At the ML-r²SCAN+rVV10 shifted to the HSE06 gap level, Br7 Mg2 Rb3 in I4/mmm shows a direct absorption coefficient at 589 nm of 0.0 per μm.